Estimated by a model fitted to DFT

Zr on Y's site next to interstitial vanadium (V, which isn't a vacancy) in cubic Y2O3 [Ia-3] was studied in surrogate HSE06 hybrid DFT, where its Eb (> 0 is attractive) for (Zr(Y)-vanadium(i))× formed from Zr(Y)× + vanadium(i)× equals 0.71 eV.
The complex formed by a Se-on-O substitution and the Fe interstitial (Se(O)–Fe(i)) in zircon-type HfSiO4 was studied in ML-predicted HSE06 hybrid DFT, where its Eb (> 0 is attractive) for (Se(O)-Fe(i))•••• formed from Se(O)• + Fe(i)••• equals -0.24 eV.
Within surrogate HSE06 hybrid DFT, Al on Sn's site next to Br on O's site in rutile SnO2 [P42/mnm] is found to have an Eb (> 0 is attractive) for EF = Ev + Eg/2 of 1.07 eV.
The complex formed by the N interstitial and the N interstitial (N(i)–N(i)) in monoclinic HfO2 was studied in ML-HSE06 hybrid DFT, where its Eb (> 0 is attractive) for (N(i)-N(i))× formed from N(i)× + N(i)× equals 1.87 eV.
Diffusion of interstitial C in monoclinic ZrO2 [P21/c] (q = +2) was studied in estimated HSE06 hybrid DFT, where its migration barrier equals 1.42 eV.
The complex formed by a N-on-As substitution and the Na interstitial (N(As)–Na(i)) in GaAs was studied in surrogate HSE06 hybrid DFT, where its Eb (> 0 is attractive) for neutral pair from neutral constituents equals -0.1 eV.
Mn on B's site next to interstitial Be in cubic BAs [F-43m] was studied in ML-HSE06 hybrid DFT, where its Eb (> 0 is attractive) for (Mn(B)-Be(i))× formed from Mn(B)× + Be(i)× equals 0.3 eV.
The complex formed by a Mg-on-Al substitution and a Mg-on-Al substitution (Mg(Al)–Mg(Al)) in AlAs was studied in ML-estimated HSE06 hybrid DFT (remark: shallow levels aren't counted), where its (0/-1) level relative to the valence band maximum equals 0.01 eV.
Within ML-HSE06 hybrid DFT, the complex formed by a Ba-on-Zr substitution and the Na interstitial (Ba(Zr)–Na(i)) in monoclinic HfZrO4 [Pc] (long-range-ordered alloy) is found to have an Eb (> 0 is attractive) for n-type limit, EF = Ec of 0.36 eV.
Diffusion of interstitial Si in rhombohedral LaAlO3 [R-3c] (q = +4) was studied in estimated r2SCAN meta-GGA, where its migration barrier equals 2.24 eV.
Within ML-predicted HSE06 hybrid DFT, interstitial H next to interstitial Mn in CaF2 [Fm-3m] is found to have an Eb (> 0 is attractive) for (H(i)-Mn(i))′ formed from H(i)′ + Mn(i)× of 0.34 eV.
Within ML-estimated HSE06 hybrid DFT, the complex formed by a Se-on-S substitution and the Cr interstitial (Se(S)–Cr(i)) in 2H-MoS2 [P63/mmc] is found to have an Eb (> 0 is attractive) for (Se(S)-Cr(i))• formed from Se(S)× + Cr(i)• of -0.02 eV.
Within ML-predicted HSE06 hybrid DFT, the complex formed by an In-on-Zr substitution and a Se-on-O substitution (In(Zr)–Se(O)) in zircon-type ZrSiO4 is found to have an Eb (> 0 is attractive) for neutral pair from neutral constituents of 1.71 eV.
The complex formed by an O-on-C substitution and a W-on-Si substitution (O(C)–W(Si)) in β-SiC was studied in surrogate HSE06 hybrid DFT (remark: shallow levels aren't counted), where its (+3/+2) level relative to the valence band maximum equals 0.13 eV.
Cd on W's site next to S on Se's site in 2H-WSe2 [P63/mmc] was studied in surrogate HSE06 hybrid DFT, where its Eb (> 0 is attractive) for (Cd(W)-S(Se))′′′ formed from Cd(W)′′′ + S(Se)× equals 0.14 eV.
Within ML-HSE06 hybrid DFT, the complex formed by a Bi-on-Si substitution and a vanadium-on-Ge substitution in zinc-blende SiGe [F-43m] (long-range-ordered alloy) (remark: shallow levels aren't counted) is found to have a (+2/0) level relative to the valence band maximum of 0.14 eV.
S on C's site next to interstitial Co in C [Fd-3m] was studied in ML-predicted HSE06 hybrid DFT, where its Eb (> 0 is attractive) for (S(C)-Co(i))•• formed from S(C)• + Co(i)• equals -0.87 eV.
Within ML-predicted HSE06 hybrid DFT, the complex formed by a Fe-on-Al substitution and an In-on-Al substitution (Fe(Al)–In(Al)) in sapphire (Al2O3) is found to have an Eb (> 0 is attractive) for (Fe(Al)-In(Al))′ formed from Fe(Al)′ + In(Al)× of 0.1 eV.
Within estimated HSE06 hybrid DFT, the complex formed by the Li interstitial and the N interstitial (Li(i)–N(i)) in bixbyite In2O3 (remark: shallow levels aren't counted) is found to have a (+3/+2) level relative to the valence band maximum of 0.9 eV.
Na on Ti's site next to interstitial F in rutile TiO2 [P42/mnm] was studied in ML-estimated HSE06 hybrid DFT (remark: shallow levels aren't counted), where its (-2/-4) level relative to the valence band maximum equals 1.14 eV.
Diffusion of interstitial Pd in β-Ga2O3 [C2/m] (q = 0) was studied in estimated r2SCAN meta-GGA, where its migration barrier equals 0.35 eV.
Within ML-estimated HSE06 hybrid DFT, Cr migration by the interstitial mechanism in YOF [R-3m] (rhombohedral, charge +3) is found to have a migration barrier of 2.34 eV.
Within surrogate HSE06 hybrid DFT, the complex formed by an As-on-O substitution and a Li-on-Si substitution (As(O)–Li(Si)) in low quartz (SiO2) is found to have an Eb (> 0 is attractive) for neutral pair from neutral constituents of 7.44 eV.
Within estimated r2SCAN meta-GGA, diffusion of interstitial Cd in rhombohedral LiTaO3 [R3c] (q = +2) is found to have a migration barrier of 1.76 eV.
Within ML-estimated HSE06 hybrid DFT, the complex formed by a Ca-on-Ge substitution and a Ga-on-O substitution (Ca(Ge)–Ga(O)) in rutile GeO2 [P42/mnm] (remark: shallow levels aren't counted) is found to have a (-1/-2) level relative to the valence band maximum of 3.41 eV.
Within ML-HSE06 hybrid DFT, the complex formed by the Cu interstitial and the Mn interstitial (Cu(i)–Mn(i)) in Si is found to have an Eb (> 0 is attractive) for (Cu(i)-Mn(i))× formed from Cu(i)× + Mn(i)× of 0.87 eV.
B on Mg's site next to C on O's site in MgO [Fm-3m] was studied in ML-predicted HSE06 hybrid DFT, where its Eb (> 0 is attractive) for (B(Mg)-C(O))••••• formed from B(Mg)• + C(O)•••• equals 2.46 eV.
Y on Zn's site next to a vacancy of O in wurtzite ZnO [P63mc] was studied in ML-predicted HSE06 hybrid DFT, where its Eb (> 0 is attractive) for (Y(Zn)-V(O))• formed from Y(Zn)• + V(O)× equals -0.09 eV.
Within estimated HSE06 hybrid DFT, Mg on Cu's site next to Mo on Cu's site in Cu2O [Pn-3m] is found to have an Eb (> 0 is attractive) for (Mg(Cu)-Mo(Cu))× formed from Mg(Cu)× + Mo(Cu)× of 0.49 eV.
Within ML-HSE06 hybrid DFT, the complex formed by a Na-on-B substitution and a Sr-on-B substitution (Na(B)–Sr(B)) in h-BN is found to have an Eb (> 0 is attractive) for p-type limit, EF = Ev of 3.18 eV.
The complex formed by a Cl-on-Te substitution and a La-on-Cd substitution (Cl(Te)–La(Cd)) in CdTe was studied in estimated HSE06 hybrid DFT, where its Eb (> 0 is attractive) for (Cl(Te)-La(Cd))× formed from Cl(Te)• + La(Cd)• + 2 e⁻ equals 0.29 eV.
The complex formed by a missing Ga atom and a missing Ga atom (V(Ga)–V(Ga)) in GaP was studied in ML-predicted HSE06 hybrid DFT, where its Eb (> 0 is attractive) for (V(Ga)-V(Ga))′ formed from V(Ga)′ + V(Ga)× equals 1.15 eV.